Compound & Space group & Theory & Result \\
\hline
TiPd$_{5}$Zn$_{4}$ & P4/mmm & ML-r²SCAN & Young's modulus 154 GPa \\
Cs2MgCdCl6 & P-3m1 & ML-r²SCAN+U+rVV10 shifted to the HSE06 gap & maximum theoretical PV efficiency for a 0.5-micrometer-thick absorber (direct absorption only) 0.0 % \\
MgHfCo$_{2}$ & P4/mmm & ML-r²SCAN & reflectance (λ = 650 nm) 53.3 % \\
In8MoW3O20 & Pnma & ML-r²SCAN & lowest energy among non-FM spin configurations, referenced to FM -3 meV per magnetic atom \\